Neither calculated nor measured, every value below is a machine-learned model's estimate of what the named method would find. Some random noise has been added.

The defect-pair binding energy obtained with estimated HSE06 for an extra Zr atom between lattice sites as a nearest neighbour of H on the Ge sublattice in SiGe, ordered as zinc blende (the real alloy is random) (remark: all defects neutral) is 2.7 eV.
This section concerns Si (Fd-3m) containing an extra Sc atom between lattice sites attached to a vacant site bordered by one N in substitutional positions (remark: all defects neutral), whose interstitial-to-cluster binding energy in estimated HSE06 is about 4.19 eV.
Density functional theory with estimated r2SCAN puts the relaxed separation energy per unit area for an interface holding B impurities at 1.1e15 cm⁻² between In(101) and rutile-type RuO2(110) (remark: not checked against measurements) at 0.79 J/m2.
With the estimated r2SCAN+rVV10 functional, the work of separation for TiAl(101) in contact with Hf-ended orthorhombic perovskite-type SrHfO3(010) across an interface containing 1.0e15 atoms/cm² of F (remark: this method failed a lab check: a work of adhesion's change between two substrates) works out to about 0.8 J/m².
